compound; space group; theory; largest intraband plasma frequency [eV]
SrZnGa; P63/mmc; ML-DFT (r2SCAN); 5.21
orthorhombic NbAuGa2; No. 63; ML-DFT (r2SCAN); 3.72
tetragonal CuPt2Au; No. 123; ML-DFT (r2SCAN); 7.28
hexagonal Zr4SnSiC2; No. 187; ML-DFT (r2SCAN); 4.78